Approximate values from a learned model for known or invented materials (not calculations)

Formula & Symmetry & Theory & Minimum unscreened ħω_p over polarizations [eV] \\
\hline
tetragonal Y6InGaN4 & I-4m2 & ML-r2SCAN meta-GGA & 0.78 \\
tetragonal Pd5GeSi & P4/mmm & ML-r2SCAN meta-GGA & 3.37 \\
rhombohedral La2Mg3Ag & R-3m & ML-r2SCAN meta-GGA & 3.26 \\
TaVP & Pnma & ML-r2SCAN meta-GGA & 4.02 \\